formula; theory; remark; unrelaxed work of separation [J/m²]
Rh3Zn/a-Al2O3; ML-r2SCAN; a learned potential made the glass; 1.27
crystalline W3Ta/a-ZrO2; ML-r2SCAN; a learned potential made the glass; 3.49
crystalline PtN/a-HfO2, with 4.5 interfacial O atoms per nm²; ML-r2SCAN; a learned potential made the glass; 2.82
crystalline Sc3TaN4/a-HfO2; ML-r2SCAN; a learned potential made the glass; 2.12
Cr3Zr/a-Al2O3; ML-r2SCAN; a learned potential made the glass; 2.98
Ni3Al/a-Al2O3; ML-r2SCAN; a learned potential made the glass; 1.56
crystalline Ru3Ir/a-ZrO2; ML-r2SCAN; a learned potential made the glass; 1.62
crystalline Al3Ta on amorphous ZrO2; ML-r2SCAN; a learned potential made the glass; 2.33